Predictions of a model fitted to DFT

compound & space group & method & compression modulus [GPa] \\
\hline
Sc2SSe2 & C2/m & ML-r²SCAN & 55 \\
Cu8Ga7MoO16 & P-6m2 & ML-r²SCAN & 167 \\